Neural-network predictions for real and hypothetical materials.

We ran ML-r²SCAN on Ge2SnO6 in Ama2 and found that its stabilisation energy of the electron polaron is 113 meV.

We ran ML-r2SCAN+SOC on Zn(BF4)2 in C2/c and found that its coefficient α of the SOC-induced valence-band spin splitting is 0.0000 eV Å.

We ran ML-r²SCAN on SrAlCu3TeWS7 in P6_3mc (at a temperature of 300 K) and found that its percentage of lattice thermal conductivity from wave-like tunnelling is 26.6.

When NbCoCa2O6 in P2_1/c is calculated with ML-r²SCAN, the net magnetization is 0.000 T.

When Ga2BiS4 in P4/nnc is calculated with ML-r2SCAN+rVV10, the pressure derivative of the band gap is -16 meV/GPa.

We ran ML-r²SCAN on Au2CaSe3S in C2/c and found that its specific heat capacity at constant volume cV (T = 298 K) is 0.233 J g⁻¹ K⁻¹.

When Np2S5 in C2/c is calculated with ML-r²SCAN, the density of states effective mass of holes is 2.68 m_e.

We ran ML-r2SCAN+rVV10 on Re2CSe2 in P-3m1 and found that its volume-normalised absorption cross-section of a small spherical particle in water over 400–700 nm is 8.67 μm²/μm³.

When MgBaRb2Cl6 in Fm-3m is calculated with ML-r2SCAN+rVV10, the density of states effective mass for electrons is 0.42 m_e.

When Ga6Fe2Mg in Immm is calculated with ML-r²SCAN, the transport spin polarization Pt is 35 %.

We ran ML-r²SCAN on Sn2La5 in Ibam and found that its elastic tensor component C33 is 69 GPa.

We ran ML-HSE06 on Ba2YNbS6 in Fm-3m and found that its refractive index n is 2.88.

When Pd6In2Zn3TiO6 in P4/mbm is calculated with ML-r²SCAN, the crystallographic density Dx is 8.18 g/cm³.

When FeTlBF6 in C2 is calculated with ML-r2SCAN+U, the energy separation to the next valence band of the same spin is 1.698 eV.

When Au2CaS4 in P-31m is calculated with ML-r²SCAN, the m* (hole polaron) is 1.53 m_e.

When Mg4PdGa2 in P-421m is calculated with ML-r²SCAN, the absorptive part ε2 of the interband dielectric function averaged from 800 to 2500 nm is 59.3.